crystal	space group	case	theory	remark	result
Si0.39Al0.4W0.13Ca0.08O0.87N0.65 glass	-	-	ML-r²SCAN+rVV10	a learned potential made the glass	elastic modulus (E) 146 GPa
In3Au2IrLu3	No. 189	-	ML-DFT-r2SCAN	-	formation energy per atom -0.82 eV atom⁻¹
phosphorus	No. 166	dilute Mn dopant	ML-r²SCAN+rVV10	-	solution energy relative to the elemental solute 0.17 eV
Pt5Rh4Ru	No. 123	(001) surface plane	ML-DFT-r2SCAN	-	adsorption energy of NH3 calculated with the r²SCAN functional -1.10 eV
BiPb8	No. 139	-	ML-DFT-r2SCAN	-	Drude plasma frequency 6.74 eV
Cu2ThSi2	No. 139	-	ML-PBEsol + SOC	-	intrinsic resistivity at 300 K 23.0 μΩ·cm
Pd5MgY4	No. 123	neutral vacant yttrium site, Y-rich regime	ML-DFT-r2SCAN	-	E_f 2.34 eV
Zr3CTe	No. 62	(210) surface plane	ML-DFT-r2SCAN	-	work function Φ 3.43 eV
Na2ScMoO8P	No. 73	-	ML-DFT-HSE06	-	predicted band-gap energy 5.69 eV
K(110)/polar orthorhombic hafnia-structured HfO2(110) interface	-	-	ML-r²SCAN+rVV10 with HSE06 band edges	-	barrier height Φ_Bn 1.58 eV
S47Ge27Te15Ga11 glass	-	-	ML-r²SCAN+D3	a learned potential made the glass	formation energy per atom -0.30 eV atom⁻¹
Fm-3m Cs2PbCl6(111) on R-3m Ge4As2Te7(0001)	-	-	ML-r²SCAN+rVV10 with HSE06 band edges	-	valence band discontinuity ΔE_v (positive if higher in Cs2PbCl6) -2.45 eV